Approximate values from a learned model for known or invented materials (not simulated directly):

formula; method; result
I4/mmm Th2N2Te(101) on R3m MoS2(0001); ML-r2SCAN+rVV10 with HSE06 band edges; hole barrier from Th2N2Te into MoS2 1.15 eV
tetragonal Cu2ZnSiTe4(110) with a hexagonal CdS(11-20) overlayer; ML-r2SCAN+rVV10 with HSE06 band edges; hole barrier from CdS into Cu2ZnSiTe4 -1.35 eV